Surrogate-model predictions

compound, method, remark, work of interfacial separation [J/m^2]
Heusler Co₂MnSn(111) deposited on cubic YMg(110), estimated r2SCAN+rVV10, -, 3.48
WC-type ZrTe(101̄0) deposited on tetragonal Y₂BiO₂(103), estimated r2SCAN+rVV10, -, 0.71
fcc Pt(100) deposited on cubic YbHg(100), estimated r2SCAN+rVV10, -, 4.42
P63/mcm Sc5Si3(0001) on P-3m1 ZrTe2(0001), estimated r2SCAN+rVV10, -, 1.64
F-43m BP(110) on Pmn21 Ag3PS4(100), estimated r2SCAN+rVV10, -, 0.66
Fm-3m Co2FeAl(100) on P-3m1 SrMg2Sb2(0001), estimated r2SCAN+rVV10, this method failed a lab check: work of separation, 2.1
Pm-3n W(110) on Pm-3m Mg3NF3(100), estimated r2SCAN+rVV10, this method failed a lab check: work of separation, 1.69
413 MAX phase AlTi₄N₃(0001) deposited on orthorhombic HfTe₅(010), estimated r2SCAN+rVV10, -, 2.13
tetragonal PdHg(101) deposited on wurtzite-stannite Cu₂MgSiSe₄(010), estimated r2SCAN+rVV10, this method failed a lab check: work of separation, 0.78
CaCu5-type ThIr₅(101̄0) deposited on tetragonal TiH₂(101), estimated r2SCAN+rVV10, -, 3.31
antifluorite Ir₂P(110) deposited on cubic LaSn₃(110), estimated r2SCAN+rVV10, -, 2.52
Im-3m Fe(110) on Pnma SrCaSi(100), estimated r2SCAN+rVV10, this method failed a lab check: work of separation, 1.22